## PtTl₂Br₂Cl₂ in Cmmm, orthorhombic
ML-r2SCAN+rVV10 results
atomic volume: 31.0 Å³ per atom

## La2CaZrO6 in P21/c
ML-DFT-r2SCAN results
hole polaron stabilization energy: 293 meV